Surrogate-model predictions for known or invented materials (not simulated directly)

Within ML-r2SCAN, monoclinic intermetallic Rh3Ni8 [C2/m, #12] (remark: probably metallic, and in good metals electrons carry most of the heat) is found to have a κ_ph,min of 1.35 W m⁻¹ K⁻¹.